Machine-learning estimates, not calculations

crystal	space group	case	functional	result
h-BN	P63/mmc	N_B-S_N	ML-predicted HSE06	pairing energy (positive = bound) for N_B⁰ + S_N⁰ -> (N_B-S_N)⁰ 3.18 eV
zincblende ZnS	F-43m	vacancy-mediated La diffusion on the Zn sublattice, charge state -1	surrogate r2SCAN	migration barrier 1.88 eV
zinc-blende GaAs	F-43m	Te on As's site next to interstitial F	surrogate HSE06	pairing energy (positive = bound) for Te_As¹⁺ + F_i¹⁻ -> (Te_As-F_i)⁰ 0.44 eV
α-GaN	-	S_N-Be_i	estimated HSE06	pairing energy (positive = bound) for neutral pair from neutral constituents -0.38 eV